Estimates for ideal, clean interfaces

{"compound": "BaAg₂(121) (Imma) grown on TaNi₃(010) (Pmmn)", "method": "ML-r²SCAN+rVV10", "work of separation [J/m²]": 2.63}
{"compound": "InP(100) (F4̄3m) grown on CdSe(100) (F4̄3m)", "method": "ML-r²SCAN+rVV10", "work of separation [J/m²]": 2.51}
{"compound": "Im-3m Mo(111) on P6/mmm HfB2(10-11)", "method": "ML-r²SCAN+rVV10", "work of separation [J/m²]": 3.87}
{"compound": "MgSb₂O₆(100) (P4₂/mnm) grown on LuN(100) (Fm3̄m)", "method": "ML-r²SCAN+rVV10", "work of separation [J/m²]": 1.71}
{"compound": "R-3c Ti2O3(0001) on R-3c InF3(0001)", "method": "ML-r²SCAN+rVV10", "remark": "this method failed a lab check: work of separation", "work of separation [J/m²]": 2.74}
{"compound": "Ni₃Ge(100) (Pm3̄m) grown on Co₂B(110) (I4/mcm)", "method": "ML-r²SCAN+rVV10", "work of separation [J/m²]": 4.74}
{"compound": "I41/amd TiO2(112) on Fm-3m NaCl(100)", "method": "ML-r²SCAN+rVV10", "work of separation [J/m²]": 0.53}
{"compound": "K₂Se(110) (Fm3̄m) grown on Nb₂O₅(100) (C2/c)", "method": "ML-r²SCAN+rVV10", "work of separation [J/m²]": 0.49}
{"compound": "PrH₂(111) (Fm3̄m) grown on ZrGe(010) (Pnma)", "method": "ML-r²SCAN+rVV10", "work of separation [J/m²]": 1.81}
{"compound": "Hf₃AlN(001) (Cmcm) grown on BaHCl(001) (P4/nmm)", "method": "ML-r²SCAN+rVV10", "remark": "this method failed a lab check: work of separation", "work of separation [J/m²]": 0.61}
{"compound": "PdSi(101) (Pnma) grown on CoGa(110) (Pm3̄m)", "method": "ML-r²SCAN+rVV10", "work of separation [J/m²]": 2.74}
{"compound": "Nb₃Te(111) (Pm3̄n) grown on WB(001) (I4₁/amd)", "method": "ML-r²SCAN+rVV10", "work of separation [J/m²]": 3.75}
{"compound": "ScPd₃(100) (Pm3̄m) grown on Cu₃Sn(001) (Pmmn)", "method": "ML-r²SCAN+rVV10", "work of separation [J/m²]": 2.97}
{"compound": "NbB(010) (Cmcm) grown on ZnAl₂Te₄(100) (I4̄)", "method": "ML-r²SCAN+rVV10", "remark": "this method failed a lab check: work of separation", "work of separation [J/m²]": 1.68}
{"compound": "ZrTe₂(0001) (P3̄m1) grown on Ti₆Ge₅(010) (Ibam)", "method": "ML-r²SCAN+rVV10", "work of separation [J/m²]": 0.8}
{"compound": "R-3m Bi2Te3(0001) on Fm-3m CdF2(111)", "method": "ML-r²SCAN+rVV10", "work of separation [J/m²]": 0.28}
{"compound": "Pm-3m Ni3Si(110) on F-43m ErAuSn(110)", "method": "ML-r²SCAN+rVV10", "remark": "this method failed a lab check: work of separation", "work of separation [J/m²]": 3.58}
{"compound": "HfB₁₂(100) (Fm3̄m) grown on RbI(100) (Fm3̄m)", "method": "ML-r²SCAN+rVV10", "remark": "this method failed a lab check: work of separation", "work of separation [J/m²]": 0.65}